Q: What does ML-r²SCAN + spin-orbit coupling give for C3H4BrCdN3O (P21/c)?
A: The spin-splitting energy ΔE (VB) is 0.00 meV.